Learned estimates of DFT results for possibly hypothetical materials:

We ran ML-r²SCAN on K$_2$ZnTiSe$_4$ (space group I$\bar{4}$2m) and found that its enthalpy of formation is -1.3 eV per atom.
We ran ML-r²SCAN on Ti2N2S (space group P-3m1) and found that its clamped-ion dielectric permittivity ε(∞) is 14.
We ran ML-r²SCAN+rVV10 on Rb$_2$InI$_3$ (space group C2/m) and found that its enthalpy of formation is -1.3 eV per atom.
We ran ML-HSE06 on S on the Mg site in MgCoCrS$_4$ (space group Imma) (remark: further charges may be stable) and found that its ε(+1/0) − E$_v$ is 0.7 eV.
We ran ML-r²SCANh on CaZnS2 (space group Pmc21) and found that its static ε$_r$ is 9.
When Pmmn CrSBr(001) on F$\bar{4}$3m CdS(110) is calculated with ML-r²SCAN+rVV10 with HSE06 band edges, the valence band step from the substrate to the film is -0.4 eV.
When non-crystalline gallium-silicon-tellurium-selenium (28 at.% Ga, 5 at.% Si, 54 at.% Te and 13 at.% Se) is calculated with ML-HSE06 (remark: a learned potential made the glass), the predicted band gap excluding tail states is 1.6 eV.
We ran ML-r²SCAN on CaYAg$_5$P$_2$ (space group P4/mmm) and found that its free-carrier plasma frequency is 3.9 eV.
When TlYTe$_2$ (space group R$\bar{3}$m) is calculated with ML-r²SCAN+rVV10, the B$_0$ is 36 GPa.
When Ca2CoO6Ta (space group P21/m, #11) is calculated with ML-r²SCAN+U (remark: without LO-TO splitting), the highest-frequency Γ mode without LO–TO splitting is 849 cm^-1.
When the (10-11) surface of K6TeO6 (space group R-3) is calculated with ML-r²SCAN, the E$_{vac}$ − E$_{VBM}$ is 2.5 eV.
We ran ML-HSE06 on V(SO$_3$)$_2$ (space group P2$_1$/c) and found that its predicted energy gap is 2.2 eV.
When a solid solution of fluorine in aluminum at a temperature of 500 K is calculated with ML-r²SCAN, the free energy of solute segregation to grain boundaries is -0.8 eV.
When the (01-12) surface of ZrVO3 (space group R-3) is calculated with ML-RPBE, the E$_{ad}$ of N using RPBE is 0.1 eV.
We ran ML-r²SCAN+rVV10 on non-crystalline antimony-tellurium-selenium (13 at.% Sb, 80 at.% Te and 7 at.% Se) (remark: a learned potential made the glass) and found that its modulus of elasticity in tension is 20 GPa.
We ran ML-r²SCAN+rVV10 on Ti$_3$Si$_3$SbAsS(010) surface (space group Imm2) and found that its E$_{surf}$ is 1.0 J m-2.